ML estimates for possibly hypothetical materials (not calculations)

Al(001) on B-ended ScB2(11−21) (aluminium diboride structure) / ML-r²SCAN+rVV10 (remark: this method failed a lab check) / separation work 2.97 J m-2
NaTa0.5Sb0.5O3/SrHf0.25Ti0.75O3 on LSAT(001) / an ML model of a dielectric-dependent hybrid + spin-orbit coupling (remark: this method failed a lab check) / VBM of NaTa0.5Sb0.5O3 relative to SrHf0.25Ti0.75O3 -0.77 eV
CaTiO3(010)/CuGaSe2(110) / ML-r²SCAN+rVV10 (remark: this method failed a lab check) / ideal work of separation (W_sep) 0.78 J m-2
Sr2Sc2O5 (Cmce) / ML-r²SCAN (remark: without LO-TO splitting) / ω_max(Γ) 691 1/cm
interface between W(110) and LaInO3(001) (orthorhombic perovskite structure) / ML-r²SCAN+rVV10 with HSE06 band edges / Schottky barrier to the conduction band 0.89 eV
amorphous Hf47Si24Mg15Mo14 oxide / ML-r²SCAN with HSE06's shift (remark: a learned potential made the glass; this method failed a lab check) / estimated Tauc optical gap 4.19 eV
Bi3Li3Te2O12 (#230) / ML-PBEsol / shear modulus μ 54 GPa
TbAgSe2 (P-421m) / ML-HSE06 / optical dielectric constant 7.45
Na(110) on La2SiO5(100) (X1 oxyorthosilicate structure) / ML-r²SCAN+rVV10 with HSE06 band edges / Schottky barrier to the conduction band 1.48 eV
interface between AuCu and InP(001) / ML-r²SCAN with HSE06 band edges (remark: this method failed a lab check) / Schottky barrier to the conduction band 0.44 eV
La3NiWTe6Br3 (P63/m), (11-20) surface / ML-r²SCAN / workfunction 4.35 eV
interface between RhSi and β-Ga2O3(100) / ML-r²SCAN / interfacial energy 1.16 J m-2